Output of a DFT surrogate for possibly hypothetical materials.

Calculations on Co-terminated CoSi(111) (FeSi structure) covered by Au(001) with ML-r2SCAN+rVV10 (remark: this method failed a lab check) yield an ideal work of separation (W_sep) of 2.7 J/m^2. With ML-r2SCAN+rVV10, we obtain for HfO2(−111) (baddeleyite structure) covered by Pd(111) (remark: this method failed a lab check) an ideal work of separation (W_sep) of 1.3 J/m^2. With ML-r2SCAN+rVV10, we obtain for VN(001) (rock salt structure) covered by Ti(0001) (remark: this method failed a lab check) an ideal work of separation (W_sep) of 3.7 J/m^2. With ML-r2SCAN+rVV10, we obtain for V-terminated VB2(0001) (aluminium diboride structure) covered by CuPd(110) (remark: this method failed a lab check) an ideal work of separation (W_sep) of 4.8 J/m^2. With ML-r2SCAN+rVV10, we obtain for TiC(001) (rock salt structure) covered by Hf(0001) (remark: this method failed a lab check) an ideal work of separation (W_sep) of 3.7 J/m^2. Calculations on MoSi2(101) (molybdenum disilicide structure) covered by Pd(111) with ML-r2SCAN+rVV10 (remark: this method failed a lab check) yield an ideal work of separation (W_sep) of 4.3 J/m^2. With ML-r2SCAN+rVV10, we obtain for CuZn(110) on Mo2B(101) (CuAl2 structure) (remark: this method failed a lab check) an ideal work of separation (W_sep) of 3.6 J/m^2. With ML-r2SCAN+rVV10, we obtain for TiSi(110) (FeB structure) covered by Ni(001) (remark: this method failed a lab check) an ideal work of separation (W_sep) of 4.1 J/m^2. Calculations on In(101) on SnO2(101) (rutile structure) with ML-r2SCAN+rVV10 (remark: this method failed a lab check) yield an ideal work of separation (W_sep) of 1.4 J/m^2. Calculations on HfGeO4(112) (scheelite structure) covered by Cu(111) with ML-r2SCAN+rVV10 (remark: this method failed a lab check) yield an ideal work of separation (W_sep) of 1.6 J/m^2. With ML-r2SCAN+rVV10, we obtain for Sr-terminated SrZrO3(010) (orthorhombic perovskite structure) covered by NiAl(110) (remark: this method failed a lab check) an ideal work of separation (W_sep) of 1.1 J/m^2. With ML-r2SCAN+rVV10, we obtain for TiSi2(001) (C54 structure) covered by Co(0001) (remark: this method failed a lab check) an ideal work of separation (W_sep) of 4.1 J/m^2. With ML-r2SCAN+rVV10, we obtain for Zr(0001) on MoSi2(110) (molybdenum disilicide structure) (remark: this method failed a lab check) an ideal work of separation (W_sep) of 4.2 J/m^2. With ML-r2SCAN+rVV10, we obtain for Cu3Au(111) on Mg-ended KMgF3(001) (cubic perovskite structure) (remark: this method failed a lab check) an ideal work of separation (W_sep) of 0.5 J/m^2. With ML-r2SCAN+rVV10, we obtain for SrO(001) (rock salt structure) covered by Ta(110) (remark: this method failed a lab check) an ideal work of separation (W_sep) of 1.3 J/m^2. Calculations on NaTaO3(001) (orthorhombic perovskite structure) covered by Sc(0001) with ML-r2SCAN+rVV10 (remark: this method failed a lab check) yield an ideal work of separation (W_sep) of 2.6 J/m^2. With ML-r2SCAN+rVV10, we obtain for Ba(110) on CaF2(111) (fluorite structure) (remark: this method failed a lab check) an ideal work of separation (W_sep) of 0.3 J/m^2. With ML-r2SCAN+rVV10, we obtain for OsO2(101) (rutile structure) covered by Re(0001) (remark: this method failed a lab check) an ideal work of separation (W_sep) of 3.4 J/m^2. With ML-r2SCAN+rVV10, we obtain for La2O3(0001) (A-type sesquioxide structure) covered by V(110) (remark: this method failed a lab check) an ideal work of separation (W_sep) of 2.0 J/m^2. Calculations on B-terminated Ta2B(001) (CuAl2 structure) covered by Sb(0001) with ML-r2SCAN+rVV10 (remark: this method failed a lab check) yield an ideal work of separation (W_sep) of 1.4 J/m^2. Calculations on HfSiO4(101) (zircon structure) covered by Os(0001) with ML-r2SCAN+rVV10 (remark: this method failed a lab check) yield an ideal work of separation (W_sep) of 1.3 J/m^2. With ML-r2SCAN+rVV10, we obtain for MgO(001) (rock salt structure) covered by Al3Sc(111) (remark: this method failed a lab check) an ideal work of separation (W_sep) of 0.6 J/m^2. With ML-r2SCAN+rVV10, we obtain for B-terminated NbB2(0001) (aluminium diboride structure) covered by Nb(110) (remark: this method failed a lab check) an ideal work of separation (W_sep) of 5.9 J/m^2. Calculations on Ta2C(01−11) (anti-CdI2 structure) covered by CuAu(101) with ML-r2SCAN+rVV10 (remark: this method failed a lab check) yield an ideal work of separation (W_sep) of 3.1 J/m^2.